Calculated results with some random noise added

The 1NN complex of substitutional La on the Hf site with N substituting for O in monoclinic HfO2 (space group P21/c) was studied in approximate HSE06 (remark: La_Hf–N_O(0) has rearranged away from the named sites; the host may rearrange around La_Hf–N_O(0)), where its stabilization energy of the pair in La_Hf(-1) + N_O(+1) → La_Hf–N_O(0) equals 0.83 eV.